Estimates, from a fitted model

# ML-estimated atomic volume Ω [Å³ per atom]; ML-estimated room-temperature thermal conductivity [W m⁻¹ K⁻¹]; ML-estimated Debye temperature [K]; ML-estimated rigidity modulus [GPa]; ML-estimated polycrystalline bulk modulus [gigapascals]
Ga3Mo5: 15.04, 14.5, 430, 101, 220
Li2PtC4Cl2O4: 17.51, 2.21, 210, 7.9, 17
Cmc2_1 Ba2BeAs2: 28.7, 1.31, 230, 24.1, 41
CrGaCoTe4: 25.7, 1.83, 200, 21.6, 37
HgPH5C2N3: 11.55, 1.89, 220, 8.6, 17
Li2NaYBr6: 27.6, 0.65, 180, 9.3, 18
Sr6InSc(BO3)6: 12.30, 1.89, 470, 46.3, 90
TaH8As2OF5: 11.31, 1.38, 220, 7.5, 15
Ni3VMo6Bi3O26: 12.95, 1.82, 350, 40.1, 80
Tl5GaI2O2: 28.3, 0.60, 110, 11.1, 25
P2H10Se4N2O: 14.18, 1.24, 210, 6.2, 12
Pd5H16V0.4Ti0.6O5N: 8.83, 3.20, 300, 16.5, 48
RbNa2Mn3P4S14F: 23.3, 1.22, 250, 12.9, 26
CdC4O8H6Se2: 11.53, 1.42, 260, 10.9, 21
Zr5Co3: 18.02, 7.6, 260, 34.3, 110
Na3InCl6: 25.1, 1.09, 210, 8.8, 19